Approximate values from a learned model for materials that may not exist

When F on S's site in ZnS [F-43m] is calculated with ML-r2SCAN+rVV10 with HSE06 band edges (remark: further charges may be stable), the (+1/0) charge transition level above the VBM is 2.73 eV.

We ran ML-r2SCAN on an isolated Sn impurity in calcium [Fm3̄m] and found that its E_sol relative to the pure solute element is -1.48 eV.

When BaSrTi₂In₄ [Cmmm] is calculated with ML-r2SCAN, the estimated energy band gap is 0.00 eV.

We ran ML-HSE06 on Ca₆TeO₈ [Fm3̄m] and found that its formation energy is -2.60 eV per atom.

We ran ML-r2SCAN on ZrPtSi [F4̄3m] (remark: without LO-TO splitting) and found that its top zone-centre optical mode is 286 cm⁻¹.

When V₃Sb on a Si(110) substrate is calculated with ML-r2SCAN with HSE06 band edges (remark: this method failed a lab check), the n-type SBH is 0.42 eV.

We ran ML-r2SCAN on Cs2CO3 [P21/c] and found that its effective mass of holes is 19.2 mₑ.

We ran ML-r2SCAN+rVV10 on the LiNa₂VS₄(103) surface [I4̄] and found that its surface energy σ is 0.41 J m-2.